According to ML-r²SCAN+U+rVV10, rhombohedral Mn₃PtO₈ (R3̄m, no. 166) (calculated at 300 K) has a median lifetime (heat carriers) of 30.0 ps.

According to ML-DFT-r2SCAN, tetragonal Eu₄TaV₃O₁₆ (I4₁/a, no. 88) (calculated at 300 K) has a tunnelling percent of conductivity of 13.9.